- Ca3SnSi2O9 (No. 14): ML-r2SCAN static relative permittivity 9.8
- LaIn0.5Y0.5O3/BaSnO3 on PbZrO3(001): an ML model of a dielectric-dependent hybrid with spin–orbit coupling (remark: this method failed a lab check) valence-band offset (LaIn0.5Y0.5O3 minus BaSnO3) 0.48 eV